The ML-estimated band gap of Sr₀.₉₇Cu₀.₀₃TeMo₂O₉ is roughly 3.2 electronvolts.
The ML-estimated band gap of Al₁.₉₉Sc₀.₀₁O₃ is roughly 8.9 electronvolts.